These calculated values have been blurred a little, so none is exact

{"compound": "La2O3", "system": "B(i) [+3], hexagonal", "method": "approximate r2SCAN", "remark": "The lowest form's or the saddle's largest moves, in the smaller cell and then in HSE06, add up to over 0.8 Å, so HSE06's value is less sure", "kinetic barrier to long-range diffusion (within the (0 0 1) plane) [eV]": 1.21}
{"compound": "C", "space_group": "Fd-3m", "system": "nearest-neighbour configuration of a single B atom replacing C and one Si atom in place of a host C atom", "method": "approximate HSE06", "binding energy (attraction positive) for B_C(-1) + Si_C(0) + h⁺ → B_C–Si_C(0) [eV]": 0.12}
{"compound": "zinc-blende GaSb", "space_group": "F-43m", "system": "Ga at a Sb site paired with a Si_Sb substitution", "method": "approximate HSE06", "binding energy with the Fermi level at the conduction band's bottom [eV]": -0.29}
{"compound": "monoclinic HfO2", "system": "In_Hf-N_O pair", "method": "approximate HSE06", "complex binding energy for total charge +3 [eV]": 1.75}
{"compound": "α-quartz SiO2", "system": "Mg_Si-Mg_Si complex", "method": "approximate HSE06", "remark": "Mg_Si–Mg_Si can rearrange into a lower defect", "0/-1 thermodynamic level below the CBM [eV]": 4.84}
{"compound": "SiC", "system": "mobile interstitial He with charge 0, 4H", "method": "approximate HSE06", "migration barrier (within the (0 0 1) plane) [eV]": 2.1}
{"compound": "Hf0.5Zr0.5O2 in hafnia's polar orthorhombic form, with Hf and Zr in alternate (001) planes", "system": "nearest-neighbour configuration of one Al atom in place of a host Zr atom and F at a site normally held by O", "method": "approximate HSE06", "binding energy associated with Al_Zr(0) + F_O(+1) → Al_Zr–F_O(+1) [eV]": 0.33}
{"compound": "β-Ga2O3", "system": "nearest-neighbour configuration of the Ca_Ga substitutional defect and the V_O defect", "method": "approximate HSE06", "neutral binding energy [eV]": 2.71}
{"compound": "Rh", "space_group": "Fm-3m", "system": "Mg migration by the vacancy mechanism, fcc, on Rh's site, paired with a vacancy of Rh", "method": "approximate r2SCAN", "migration energy (in all three dimensions) [eV]": 1.42}
{"compound": "wurtzite GaN", "system": "vacancy left by a missing N atom and Sn substituting for Ga side by side", "method": "approximate HSE06", "+1/0 ionization level above the VBM [eV]": 2.46}
{"compound": "diamond cubic Si", "system": "complex of the Zn_Si substitutional defect and the C_Si substitutional defect at nearest-neighbour separation", "method": "approximate HSE06", "binding energy (positive if they attract) (between neutral defects) [eV]": 0.48}
{"compound": "rutile GeO2", "space_group": "P42/mnm", "system": "substitutional As on the Ge sublattice next to an extra, interstitial H atom", "method": "approximate HSE06", "pair binding energy at total charge +2 [eV]": -0.42}
{"compound": "zinc-blende GaAs", "system": "Ga on As's site next to Se on As's site", "method": "approximate HSE06", "complex binding energy, Ga_As(0) + Se_As(+1) → Ga_As–Se_As(+1) [eV]": -0.41}
{"compound": "wurtzite AlN", "system": "1NN complex of one Ti atom in place of a host Al atom with Si occupying one Al site", "method": "approximate HSE06", "ε(+2/+1) referenced to the valence band edge [eV]": 3.21}
{"compound": "LiTaO3", "space_group": "R3c", "system": "zinc migration by the interstitial mechanism, rhombohedral, charge +2", "method": "approximate r2SCAN", "kinetic barrier to long-range diffusion (within the (0 0 1) plane) [eV]": 1.75}
{"compound": "TaN", "space_group": "P-6m2", "system": "Si on the Ta site paired with a Ta vacancy, WC-type", "method": "approximate r2SCAN", "migration enthalpy (within the (0 0 1) plane) [eV]": 3.92}
{"compound": "monoclinic ZrO2", "system": "substitutional In on the Zr sublattice", "method": "approximate HSE06", "0/-1 level below the conduction band minimum [eV]": 4.54}
{"compound": "fluorite CaF2", "system": "Y atom occupying a Ca site paired with a V_Ca vacancy", "method": "approximate HSE06", "binding energy of the complex formed via Y_Ca(+1) + v_Ca(-1) → Y_Ca–v_Ca(0) [eV]": 0.91}
{"compound": "bulk 2H-MoS2", "system": "1NN complex of a single Re atom replacing Mo with a vacancy left by a missing S atom", "method": "approximate HSE06", "remark": "the donor level of Re_Mo is probably too deep", "binding energy (positive if they attract) (between neutral defects) [eV]": 0.81}
{"compound": "crystalline InGaZnO4, with Ga and Zn ordered in rows", "system": "complex of nitrogen substituting for oxygen and tin substituting for gallium", "method": "approximate HSE06", "binding energy (positive if they attract) (N_O(0) + Sn_Ga(+1) → N_O–Sn_Ga(+1)) [eV]": 0.08}
{"compound": "HfSiO4", "space_group": "I41/amd", "system": "1NN complex of the F_O substitutional defect with the P_Si substitutional defect", "method": "approximate HSE06", "binding energy at E_F = the valence band's top [eV]": -1.44}
{"compound": "litharge-type SnO", "system": "K on Sn's site next to a vacancy of Sn", "method": "approximate HSE06", "remark": "the host may rearrange around K_Sn–v_Sn(-1); at or just beyond a band edge in HSE06", "ε(-1/-3) above the valence band maximum [eV]": -0.02}
{"compound": "α-Al2O3", "system": "one Mg atom in place of a host Al atom paired with C at a site normally held by Al at nearest-neighbour distance", "method": "approximate HSE06", "remark": "C_Al–Mg_Al(-5) has rearranged away from the named sites; the host may rearrange around C_Al–Mg_Al(-5); some electrons of C_Al–Mg_Al(-5) may be the host's own; C_Al–Mg_Al(-5) may not be converged; the host may rearrange around C_Al(-3)", "binding energy (attraction positive) for C_Al(-3) + Mg_Al(-1) + e⁻ → C_Al–Mg_Al(-5) [eV]": -0.58}
{"compound": "rock-salt TaC", "system": "Ge(Ta) diffusing via V(Ta)", "method": "approximate r2SCAN", "remark": "The lowest form has the vacancy as far from the guest as the definition allows, so they may repel, and be kept together only by the definition", "migration barrier (in all three dimensions) [eV]": 4.53}